Values estimated by a neural network for real and hypothetical materials.

[an ML model of a dielectric-dependent hybrid with spin–orbit coupling] Ba0.5Sr0.5Sn0.25Ge0.75O3/La0.5Y0.5Al0.25Sc0.75O3 on SrTiO3(001) (remark: this method failed a lab check): valence band offset ΔEv (positive if lower in the second layer) = -0.11 eV